Rh, dilute solid solution of tin by ML-DFT (r2SCAN) => solution energy referenced to the solute's elemental chemical potential -0.70 eV
amorphous Si66Ti24Al10 oxide by ML-DFT (r2SCAN) (remark: a learned potential made the glass) => predicted electronic band gap taking tail states into account 3.30 eV
Mg0.1875Cd0.125Zn0.6875O/AlN on GaN(10−10) by ML-HSE06 + SOC (remark: this method failed a lab check) => VBO (first layer − the second layer) 0.55 eV
LaAl0.25Y0.75O3/LaScO3 on K0.5Na0.5NbO3(001) by an ML model of a dielectric-dependent hybrid + SOC (remark: this method failed a lab check) => VBO (first layer − the second layer) -0.03 eV
AuHgAs (space group Imma) by ML-DFT (r2SCAN) => predicted E_gap 0.00 eV
H16C11SN10O9 (space group P21) by ML-DFT (r2SCAN) => hole effective mass mh* 12.2 mₑ
Al4Ge2NiY (space group R-3m), pair of Al_Ge and Ge_Al antisite defects, charge: 0 by ML-DFT (r2SCAN) => formation energy of a close antisite pair 1.87 eV
K2Na5Zr2Al9Co3 (space group P1) by ML-DFT (r2SCAN) => bulk modulus K 23.8 GPa
P4/mmm MnPd(001) on Pmn21 Cu2CdSiS4(010) by ML-r2SCAN+rVV10 (remark: this method failed a lab check) => work of separation 1.42 J m-2
non-crystalline Ge–Al–O–N (27.6 at.% Ge, 10.2 at.% Al, 45.4 at.% O and 16.8 at.% N) by ML-DFT (r2SCAN) (remark: a learned potential made the glass) => ΔE_form -1.89 eV per atom
O4Se2SnW2 (space group Pc) by ML-r2SCAN+rVV10 => hole effective mass mh* 0.73 mₑ
La2O5Pt (space group Pnma) by ML-hybrid DFT (HSE06) => predicted E_gap 2.56 eV
eta-carbide-type OTi3Zn3 by ML-DFT-PBEsol => rigidity modulus 93 GPa
monolayer Bi2Te3 on Ta(111) by ML-r2SCAN+rVV10 => unrelaxed work of separation W_sep 4.16 J m-2
SiO2/HfO2 (amorphous, oxide dipole layer with Ca/Sc = 75/25) by ML-DFT (r2SCAN) (remark: a learned potential made the glass; this method failed a lab check; the HfO2 is largely crystalline) => Vth change -0.694 V
Ag2Au26Co3In8 (space group P-1) by ML-DFT (r2SCAN) => bulk modulus K 119 GPa
Mg3SeTe2(10-14) slab (space group R-3m) by ML-DFT (r2SCAN) => γ_surf 0.34 J m-2
non-crystalline Ga15Sn13.1In9.3O62.6 by ML-DFT (r2SCAN) (remark: a learned potential made the glass) => static k value 14.0
ML WSe2 in contact with Ni(100) by ML-r2SCAN+rVV10 with HSE06 band edges (remark: this method failed a lab check) => electron Schottky barrier 0.84 eV
CaMoO4 (space group P2/c), Ca and Mo on each other's sites, charge: 0 by ML-DFT (r2SCAN) => formation energy of a close antisite pair 4.92 eV
FeLaS3(10-11) slab (space group R-3c), from the bulk band edges by ML-DFT (r2SCAN) => IP 5.55 eV
non-crystalline Si–Al–O–N (33 at.% Si, 4.1 at.% Al, 44.7 at.% O and 18.3 at.% N) by an ML model of a learned potential => ρ 2.55 g/cm³
HKLa2O6Pt (space group P2_1/c) by ML-DFT (r2SCAN) => CBM effective mass 4.2 mₑ
Na2MoO4 (space group C2/m), (001) surface by ML-r2SCAN+rVV10 => IP 7.32 eV
C13H9NbBrO5 (space group C2/c) by ML-r2SCAN+rVV10 => CBM effective mass 8.6 mₑ
CRuTi3 (space group P4/mmm) by ML-DFT (r2SCAN) => enthalpy of formation -0.66 eV per atom
P63/mmc K3As(0001) on Fm-3m CaF2(110) by ML-r2SCAN+rVV10 with HSE06 band edges => VBO (film − the substrate) 6.24 eV
interface between Ti3Pd5 and AlP(001) by ML-DFT (r2SCAN) => γ_int 0.48 J m-2
Na3CaOsN3 (space group P21) by ML-hybrid DFT (HSE06) => predicted E_gap 1.13 eV
film of Ge0.7B0.3O1.85 on GaN by ML-r2SCAN with hybrid band edges (remark: a learned potential made the glass; this method failed a lab check) => conduction band offset (CBO, the insulator minus the semiconductor) 1.67 eV
Ti3Mg gate on HfSiO4 by ML-DFT (r2SCAN) (remark: a learned potential made the glass; this method failed a lab check) => metal gate effective work function 3.74 eV
amorphous Si13Ge8Se67Te12 by ML-r2SCAN with HSE06's shift (remark: a learned potential made the glass; this method failed a lab check) => predicted Tauc bandgap Eg 1.43 eV